At the ML model of a dielectric-dependent hybrid + spin-orbit coupling level, the PbSn0.5Ti0.5O3–LaGaO3 heterointerface, strained to KTa0.5Nb0.5O3 (001) (remark: this method failed a lab check) shows a barrier height for holes going from PbSn0.5Ti0.5O3 to LaGaO3 of 0.85 eV. At the ML model of a dielectric-dependent hybrid + spin-orbit coupling level, Ba0.5Pb0.5Ti0.75Ge0.25O3/NaTa0.75Nb0.25O3 on SrZrO3(001) (remark: this method failed a lab check) shows a barrier height for holes going from Ba0.5Pb0.5Ti0.75Ge0.25O3 to NaTa0.75Nb0.25O3 of 0.52 eV. According to an ML model of a dielectric-dependent hybrid + spin-orbit coupling, the β-Al1.25In0.25Ga0.5O3–β-Al0.75In0.25GaO3 heterointerface, strained to β-Al1.25Ga0.75O3 (−201) (remark: this method failed a lab check) has a barrier height for holes going from β-Al1.25In0.25Ga0.5O3 to β-Al0.75In0.25GaO3 of -0.17 eV. According to an ML model of a dielectric-dependent hybrid + spin-orbit coupling, the La0.5Y0.5ScO3–Ba0.5Pb0.5TiO3 heterointerface, strained to BaSnO3 (001) (remark: this method failed a lab check) has a barrier height for holes going from La0.5Y0.5ScO3 to Ba0.5Pb0.5TiO3 of -0.70 eV. At the ML model of a dielectric-dependent hybrid + spin-orbit coupling level, the Y0.5Bi0.5ScO3–LaScO3 heterointerface, strained to SrTiO3 (001) (remark: this method failed a lab check) shows a barrier height for holes going from Y0.5Bi0.5ScO3 to LaScO3 of 1.01 eV. At the ML model of a dielectric-dependent hybrid + spin-orbit coupling level, BaSnO3/LaAl0.25Lu0.75O3 on LaSc0.25In0.75O3(001) (remark: this method failed a lab check) shows a barrier height for holes going from BaSnO3 to LaAl0.25Lu0.75O3 of -0.94 eV. According to an ML model of a dielectric-dependent hybrid + spin-orbit coupling, SrTiO3/K0.5Ag0.5Ta0.5Sb0.5O3 on Sr0.5Ca0.5TiO3(001) (remark: this method failed a lab check) has a barrier height for holes going from SrTiO3 to K0.5Ag0.5Ta0.5Sb0.5O3 of 0.29 eV. According to an ML model of a dielectric-dependent hybrid + spin-orbit coupling, the BiInO3–KNbO3 heterointerface, strained to PbSn0.5Ti0.5O3 (001) (remark: this method failed a lab check) has a barrier height for holes going from BiInO3 to KNbO3 of 0.59 eV. At the ML model of a dielectric-dependent hybrid + spin-orbit coupling level, the PbHfO3–Ba0.5Pb0.5Sn0.5Ti0.5O3 heterointerface, strained to PbSnO3 (001) (remark: this method failed a lab check) shows a barrier height for holes going from PbHfO3 to Ba0.5Pb0.5Sn0.5Ti0.5O3 of 0.56 eV. According to an ML model of a dielectric-dependent hybrid + spin-orbit coupling, Sr0.5Pb0.5ZrO3/PbTiO3 on BiYO3(001) (remark: this method failed a lab check) has a barrier height for holes going from Sr0.5Pb0.5ZrO3 to PbTiO3 of -0.21 eV. At the ML model of a dielectric-dependent hybrid + spin-orbit coupling level, SrSn0.75Ge0.25O3/Ba0.5Pb0.5Sn0.25Ti0.75O3 on SrTiO3(001) (remark: this method failed a lab check) shows a barrier height for holes going from SrSn0.75Ge0.25O3 to Ba0.5Pb0.5Sn0.25Ti0.75O3 of -1.30 eV. At the ML model of a dielectric-dependent hybrid + spin-orbit coupling level, the PbHfO3–NaSbO3 heterointerface, strained to KNbO3 (001) (remark: this method failed a lab check) shows a barrier height for holes going from PbHfO3 to NaSbO3 of 1.35 eV. According to an ML model of a dielectric-dependent hybrid + spin-orbit coupling, the β-Al1.25In0.5Ga0.25O3–β-Al1.5In0.25Ga0.25O3 heterointerface, strained to β-Al0.75In0.25GaO3 (010) (remark: this method failed a lab check) has a barrier height for holes going from β-Al1.25In0.5Ga0.25O3 to β-Al1.5In0.25Ga0.25O3 of 0.05 eV. At the ML model of a dielectric-dependent hybrid + spin-orbit coupling level, SrSnO3/YSc0.25In0.75O3 on SrTiO3(001) (remark: this method failed a lab check) shows a barrier height for holes going from SrSnO3 to YSc0.25In0.75O3 of -0.89 eV. At the ML model of a dielectric-dependent hybrid + spin-orbit coupling level, the β-AlIn0.5Ga0.5O3–β-Al0.5In0.25Ga1.25O3 heterointerface, strained to β-Al0.75Ga1.25O3 (−201) (remark: this method failed a lab check) shows a barrier height for holes going from β-AlIn0.5Ga0.5O3 to β-Al0.5In0.25Ga1.25O3 of 0.10 eV. According to an ML model of a dielectric-dependent hybrid + spin-orbit coupling, β-In0.5Ga1.5O3/β-Sc1.5Lu0.25Ga0.25O3 on β-Al1.25In0.5Ga0.25O3(001) (remark: this method failed a lab check) has a barrier height for holes going from β-In0.5Ga1.5O3 to β-Sc1.5Lu0.25Ga0.25O3 of -0.04 eV. According to an ML model of a dielectric-dependent hybrid + spin-orbit coupling, the β-AlIn0.5Ga0.5O3–β-(Al0.25Ga0.75)2O3 heterointerface, strained to β-Al1.5In0.25Ga0.25O3 (010) (remark: this method failed a lab check) has a barrier height for holes going from β-AlIn0.5Ga0.5O3 to β-Al0.5Ga1.5O3 of -0.06 eV. According to an ML model of a dielectric-dependent hybrid + spin-orbit coupling, the β-AlGaO3–β-Ga2O3 heterointerface, strained to β-Al1.25In0.5Ga0.25O3 (−201) (remark: this method failed a lab check) has a barrier height for holes going from β-AlGaO3 to β-Ga2O3 of -0.17 eV. At the ML model of a dielectric-dependent hybrid + spin-orbit coupling level, β-Al0.5In0.25Ga1.25O3/β-AlGaO3 on β-Al1.25Ga0.75O3(−201) (remark: this method failed a lab check) shows a barrier height for holes going from β-Al0.5In0.25Ga1.25O3 to β-AlGaO3 of 0.43 eV. At the ML model of a dielectric-dependent hybrid + spin-orbit coupling level, the BaTiO3–LaLu0.75Y0.25O3 heterointerface, strained to Ba0.5Pb0.5TiO3 (001) (remark: this method failed a lab check) shows a barrier height for holes going from BaTiO3 to LaLu0.75Y0.25O3 of -0.20 eV. According to an ML model of a dielectric-dependent hybrid + spin-orbit coupling, β-In0.25Ga1.75O3/β-Al1.25Ga0.75O3 on β-In2S3(001) (remark: this method failed a lab check) has a barrier height for holes going from β-In0.25Ga1.75O3 to β-Al1.25Ga0.75O3 of 0.14 eV. At the ML model of a dielectric-dependent hybrid + spin-orbit coupling level, the BaSnO3–LaScO3 heterointerface, strained to SrHf0.25Ti0.75O3 (001) (remark: this method failed a lab check) shows a barrier height for holes going from BaSnO3 to LaScO3 of -0.77 eV. According to an ML model of a dielectric-dependent hybrid + spin-orbit coupling, KNbO3/PbZr0.25Sn0.75O3 on KNbO3(001) (remark: this method failed a lab check) has a barrier height for holes going from KNbO3 to PbZr0.25Sn0.75O3 of -0.51 eV. At the ML model of a dielectric-dependent hybrid + spin-orbit coupling level, the β-Al0.75In0.5Ga0.75O3–β-(Al0.375Ga0.625)2O3 heterointerface, strained to β-Al0.5Ga1.5O3 (−201) (remark: this method failed a lab check) shows a barrier height for holes going from β-Al0.75In0.5Ga0.75O3 to β-Al0.75Ga1.25O3 of 0.47 eV.